A fitted model's guesses for materials that may not exist

LaY4In3O12 [P42/mnm], (111) surface, from the bulk band edges by ML-r2SCAN → VBM depth below vacuum 5.80 eV